Machine-learning estimates, not calculations

YGe (001) (Cmcm)/Au (100) (Fm-3m) junction by ML-r2SCAN+rVV10 => ideal work of separation (W_sep) 2.51 J/m^2
RuSb₂ (110) (Pnnm)/AgInTe₂ (110) (I-42d) junction by ML-r2SCAN+rVV10 => ideal work of separation (W_sep) 0.6 J/m^2
Cr (110) in contact with ZrO₂ (100) (polar orthorhombic hafnia type) by ML-r2SCAN+rVV10 (remark: this method failed a lab check: a work of adhesion's change between two substrates) => separation work 2.23 J/m^2
Ge (100) (Fd-3m)/RbN₃ (001) (I4/mcm) junction by ML-r2SCAN+rVV10 => ideal work of separation (W_sep) 0.66 J/m^2
HgCdO₂ (11-1) (C2/m)/MnF₂ (110) (P4₂/mnm) junction by ML-r2SCAN+rVV10 => ideal work of separation (W_sep) 0.74 J/m^2
ZrO₂ (101) (P4₂/nmc)/CuGaS₂ (101) (I-42d) junction by ML-r2SCAN+rVV10 => ideal work of separation (W_sep) 0.85 J/m^2
I4/mmm TiGa3(101) on I-42m Cu2HgSiTe4(110) by ML-r2SCAN+rVV10 (remark: this method failed a lab check: work of separation) => ideal work of separation (W_sep) 1.42 J/m^2
WTe₂ (001) (Pmn2₁)/CoSi (111) (P2₁3) junction by ML-r2SCAN+rVV10 => ideal work of separation (W_sep) 1.84 J/m^2
Co (0001) in contact with orthorhombic perovskite-type SrSnO₃ (001) by ML-r2SCAN+rVV10 (remark: this method failed a lab check: a work of adhesion's change between two substrates) => separation work 2.16 J/m^2
PtCoO₂ (01-12) (R-3m)/CaMg₂N₂ (10-11) (P-3m1) junction by ML-r2SCAN+rVV10 (remark: this method failed a lab check: work of separation) => ideal work of separation (W_sep) 1.21 J/m^2
Pna21 ZnSiN2(010) on P21/c HfO2(10-1) by ML-r2SCAN+rVV10 => ideal work of separation (W_sep) 1.86 J/m^2
CuAl₂ (110) (I4/mcm)/LiZn (110) (Fd-3m) junction by ML-r2SCAN+rVV10 => ideal work of separation (W_sep) 2.08 J/m^2
AgCuS (001) (Cmcm)/ZnS (0001)A (P6₃mc) [4H polytype] junction by ML-r2SCAN+rVV10 => ideal work of separation (W_sep) 1.82 J/m^2
W₂C (101) (Pbcn)/Cu₂ZnSiS₄ (010) (Pmn2₁) junction by ML-r2SCAN+rVV10 (remark: this method failed a lab check: work of separation) => ideal work of separation (W_sep) 1.96 J/m^2
Rh (100) (Fm-3m)/Si (110) (Fd-3m) junction by ML-r2SCAN+rVV10 (remark: this method failed a lab check: work of separation) => ideal work of separation (W_sep) 5.38 J/m^2
Ag₃Sn (021) (Pmmn)/Ag (111) (Fm-3m) junction by ML-r2SCAN+rVV10 => ideal work of separation (W_sep) 1.96 J/m^2
MnPt (101) (P4/mmm)/SrCaGe (001) (Pnma) junction by ML-r2SCAN+rVV10 (remark: this method failed a lab check: work of separation) => ideal work of separation (W_sep) 1.84 J/m^2
Ir (110) (Fm-3m)/KH (110) (Fm-3m) junction by ML-r2SCAN+rVV10 (remark: this method failed a lab check: work of separation) => ideal work of separation (W_sep) 2.03 J/m^2
ZnS (0001)A (P6₃mc) [4H polytype]/Li₃P (0001) (P6₃/mmc) junction by ML-r2SCAN+rVV10 => ideal work of separation (W_sep) 0.61 J/m^2
Im-3m Mo(110) on P63/mmc Tm(0001) by ML-r2SCAN+rVV10 => ideal work of separation (W_sep) 3.63 J/m^2
MoSi₂ (101) (I4/mmm)/MoSe₂ (0001) (P6₃/mmc) junction by ML-r2SCAN+rVV10 (remark: this method failed a lab check: work of separation) => ideal work of separation (W_sep) 0.46 J/m^2
ZrGe₂ (010) (Cmcm)/Nb (110) (Im-3m) junction by ML-r2SCAN+rVV10 => ideal work of separation (W_sep) 4.48 J/m^2
Hf (0001) in contact with V-terminated A15-type V₃Si (111) by ML-r2SCAN+rVV10 (remark: this method has passed no lab check, and failed one on pairs that react) => separation work 4.14 J/m^2
Cu₃Al (001) (Pmmn)/BaAg₅ (0001) (P6/mmm) junction by ML-r2SCAN+rVV10 => ideal work of separation (W_sep) 2.21 J/m^2
CuAu (101) (P4/mmm)/IrO₂ (110) (P4₂/mnm) junction by ML-r2SCAN+rVV10 => ideal work of separation (W_sep) 1.9 J/m^2
KNO₃ (11-20) (R3m)/Sr₂Si (010) (Pnma) junction by ML-r2SCAN+rVV10 => ideal work of separation (W_sep) 0.91 J/m^2
Ca₂GeO₄ (010) (Pnma)/ZrO₂ (100) (P4₂/nmc) junction by ML-r2SCAN+rVV10 => ideal work of separation (W_sep) 1.64 J/m^2
Pm-3m MgPd(111) on C2/m PaOBr3(10-1) by ML-r2SCAN+rVV10 (remark: this method failed a lab check: work of separation) => ideal work of separation (W_sep) 0.53 J/m^2
NdB₆ (111) (Pm-3m)/B (10-11) (R-3m) junction by ML-r2SCAN+rVV10 (remark: this method failed a lab check: work of separation) => ideal work of separation (W_sep) 2.39 J/m^2
AuZn (111) (Pm-3m)/ZrTe (11-20) (P-6m2) junction by ML-r2SCAN+rVV10 => ideal work of separation (W_sep) 1.76 J/m^2
Nb₃Pt (110) (Pm-3n)/MoO₂ (100) (P4₂/mnm) junction by ML-r2SCAN+rVV10 => ideal work of separation (W_sep) 3.69 J/m^2
In₂Ge₂O₇ (110) (C2/m)/NaCl (110) (Fm-3m) junction by ML-r2SCAN+rVV10 => ideal work of separation (W_sep) 0.79 J/m^2